SrBa2Ag2Sn2 (space group R-3m); ML-r²SCAN; atomisation energy per atom including spin-orbit effects 3.08 eV atom⁻¹
MnCaOSe (space group Cmc21, #36); ML-r²SCAN; maximum longitudinal phonon frequency at the Gamma point 585 cm⁻¹
NaLiCa2H6 (space group P1); ML-r²SCAN; magnetization M 0.000 μB per atom
Pt2La (space group P-3m1, #164); ML-r²SCAN; ρ_calc 13.7 g cm⁻³
MoCaKF6 (space group P-31c, #163); ML-HSE; predicted minimum direct band gap 4.53 eV
Pt4MgLa2As3 (space group P-4m2, #115); ML-r²SCAN; σ_abs/V for a small spherical nanoparticle in water at λ = 400–700 nm 14.7 μm²/μm³
Ni7CdMg6Li (space group Imm2, #44); ML-r²SCAN; R at the reflectance dip 41.9 %
SnSb2TeS3 (space group P312); ML-r2SCAN+rVV10; average phonon frequency 129 cm⁻¹